Properties predicted by machine learning for materials that may not exist

When ScTi2VB8 (Fmmm) is calculated with ML-HSE06 hybrid DFT, the predicted bandgap energy is 0.00 eV. We ran ML-r2SCAN+U on BaZr6Ge3SO22 (I4) and found that its ΔE_f is -2.94 eV atom⁻¹. When rhombohedral AlF3(10-11)/hexagonal Si3N4(0001) is calculated with ML-r2SCAN+rVV10 with HSE06 band edges, the VBO (film relative to the substrate) is -5.23 eV. When Hf(0001) on MgB-ended MgB2(10−14) (aluminium diboride structure) is calculated with ML-r2SCAN+rVV10 (remark: this method failed a lab check), the interfacial work of separation is 3.40 J/m2. We ran an ML model of a dielectric-dependent hybrid + SOC on the interface of Na0.5Ag0.5TaO3 with KTaO3 on a (001) Ba0.5Sr0.5TiO3 substrate (remark: this method failed a lab check) and found that its VBO (first layer relative to the second layer) is 0.57 eV. When Sr2PtSnO6 (P21/c) is calculated with ML-r2SCAN meta-GGA, the average electron effective mass is 0.83 m₀. We ran ML-r2SCAN meta-GGA on NaCd3Hg3F13 (Cmm2) and found that its effective mass (holes) is 4.7 m₀. When U2BiSb3O12 (P-31m) is calculated with ML-HSE06 hybrid DFT, the ε_∞ is 5.05. When cubic ZnTe(110) covered by orthorhombic Al4CO4(110) is calculated with ML-r2SCAN+rVV10 (remark: this method failed a lab check), the interfacial work of separation is 0.51 J/m2. When In2AlAsTe3 (Cm) is calculated with ML-r2SCAN and r2SCAN+rVV10, the total (electronic + ionic) dielectric constant is 12.6. When bilayer Bi4Te3S3 is calculated with ML-r2SCAN+rVV10 (remark: this method failed a lab check), the work of adhesion is 0.283 J/m2. We ran ML-HSE06 hybrid DFT on Mg15PdHf8O32 (P1) and found that its predicted bandgap energy is 3.18 eV.